Estimated by a model fitted to DFT

Fm-3m Al(111) on Pm-3m CoAl(110); ML-r2SCAN+rVV10; work of separation per unit area: 3.12 J/m2